# Learned estimates of DFT results for known or invented materials (not simulated directly)

We ran ML-r²SCAN+rVV10 with HSE06 band edges on Pd(001) on KBr(001) and found that its electron barrier is 2.27 eV. We ran ML-r²SCAN+rVV10 with HSE06 band edges on Ag(111) on NaTaO<sub>3</sub>(001) and found that its electron barrier is 0.27 eV. We ran ML-r²SCAN+rVV10 with HSE06 band edges on Pd(001) on corundum-type Al<sub>2</sub>O<sub>3</sub>(11−20) and found that its electron barrier is 3.82 eV. When In(101) on La<sub>2</sub>O<sub>3</sub>(0001) is calculated with ML-r²SCAN+rVV10 with HSE06 band edges, the electron barrier is 1.86 eV. We ran ML-r²SCAN+rVV10 with HSE06 band edges on CuPd(110) on TiO2-ended BaTiO3(001) (cubic perovskite structure) and found that its electron barrier is 0.25 eV. When Zn(0001) on ScPO<sub>4</sub>(100) is calculated with ML-r²SCAN+rVV10 with HSE06 band edges, the electron barrier is 1.70 eV. We ran ML-r²SCAN+rVV10 with HSE06 band edges on Ir(001) on MgTiO<sub>3</sub>(10−14) and found that its electron barrier is 1.66 eV. We ran ML-r²SCAN+rVV10 with HSE06 band edges on TiAl(101) on La<sub>2</sub>SiO<sub>5</sub>(−101) and found that its electron barrier is 1.96 eV. When Os(0001) on Al-terminated LiAlO<sub>2</sub>(101) is calculated with ML-r²SCAN+rVV10 with HSE06 band edges, the electron barrier is 3.43 eV. We ran ML-r²SCAN+rVV10 with HSE06 band edges on Cd(0001) on MgF<sub>2</sub>(100) and found that its electron barrier is 1.87 eV. When Pb(111) on BaF<sub>2</sub>(110) is calculated with ML-r²SCAN+rVV10 with HSE06 band edges, the electron barrier is 3.76 eV. We ran ML-r²SCAN+rVV10 with HSE06 band edges on Al<sub>3</sub>Sc(111) on Hf-terminated SrHfO<sub>3</sub>(101) and found that its electron barrier is 2.01 eV. We ran ML-r²SCAN+rVV10 with HSE06 band edges on Al(001) on SnO2-terminated BaSnO<sub>3</sub>(001) and found that its electron barrier is -0.59 eV. When W(110) on YVO<sub>4</sub>(100) is calculated with ML-r²SCAN+rVV10 with HSE06 band edges, the electron barrier is 0.39 eV. We ran ML-r²SCAN+rVV10 with HSE06 band edges on La(001) on YOF(0001) and found that its electron barrier is 1.38 eV. When Al(001) on BaWO<sub>4</sub>(001) is calculated with ML-r²SCAN+rVV10 with HSE06 band edges, the electron barrier is 1.36 eV. When Rh(001) on GaPO4(01−12) (berlinite structure) is calculated with ML-r²SCAN+rVV10 with HSE06 band edges, the electron barrier is 2.71 eV. When In(101) on LaScO<sub>3</sub>(100) is calculated with ML-r²SCAN+rVV10 with HSE06 band edges, the electron barrier is 2.09 eV. We ran ML-r²SCAN+rVV10 with HSE06 band edges on Fe(110) on TiO2-ended BaTiO3(001) (cubic perovskite structure) and found that its electron barrier is 0.04 eV. We ran ML-r²SCAN+rVV10 with HSE06 band edges on Pd(111) on corundum-type Al<sub>2</sub>O<sub>3</sub>(0001) and found that its electron barrier is 5.82 eV. When Rh(001) on KCl(110) is calculated with ML-r²SCAN+rVV10 with HSE06 band edges, the electron barrier is 2.57 eV. We ran ML-r²SCAN+rVV10 with HSE06 band edges on Rh(111) on Li<sub>3</sub>PO<sub>4</sub>(010) and found that its electron barrier is 4.51 eV. We ran ML-r²SCAN+rVV10 with HSE06 band edges on Pb(111) on LiCl(001) (rock salt structure) and found that its electron barrier is 3.66 eV. We ran ML-r²SCAN+rVV10 with HSE06 band edges on In(101) on BaO(001) and found that its electron barrier is 0.90 eV.